Machine-learning estimates, not calculations

4H-SiC, substitutional Y on the Si sublattice diffusing with a Si vacancy in the +3 charge state by estimated r2SCAN -> migration enthalpy 4.82 eV
zinc-blende ZnTe, Al_int^+1 by surrogate r2SCAN -> kinetic barrier to long-range diffusion 1.01 eV
SiO2 in P3221, migration of interstitial antimony, α-quartz, charge +5 by ML-estimated HSE06 -> kinetic barrier to long-range diffusion 1.56 eV
fcc Al, As_Al–V_Al complex by estimated r2SCAN -> long-range migration barrier 0.9 eV
wurtzite GaN, interstitial Zr in the +4 charge state by ML-estimated r2SCAN -> rate-limiting migration barrier 1.64 eV
fluorite CaF2, N_F–V_F complex, q = -1 by estimated r2SCAN -> long-range migration barrier 1.32 eV
zinc-blende GaSb, Ge_Ga-V_Ga pair [-1] by ML-estimated r2SCAN -> kinetic barrier to long-range diffusion 1.64 eV
ZnO, interstitially diffusing B with charge +1, wurtzite by estimated HSE06 -> kinetic barrier to long-range diffusion 1.13 eV
TaC in Fm-3m, vacancy-mediated Re diffusion, rock-salt, on Ta's site, paired with a vacancy of Ta by ML-r2SCAN -> kinetic barrier to long-range diffusion 5.03 eV
LaAlO3, interstitial Hf atoms carrying total charge +4, rhombohedral by ML-r2SCAN -> migration barrier 2.74 eV
NiSi2 in Fm-3m, Ga hopping via vacancies, fluorite-type, on Ni's site, paired with a vacancy of Ni by ML-estimated r2SCAN -> migration enthalpy 3.39 eV
GaAs, W_int in charge state +2, zinc-blende by ML-estimated HSE06 -> hopping barrier for long-range diffusion 1.42 eV